Machine-learning estimates, not calculations

surrogate r2SCAN+rVV10 run on hexagonal Si3N4(10-10) on top of Ca2Ge(001) finished: work of separation (WoS) = 2.79 J m⁻²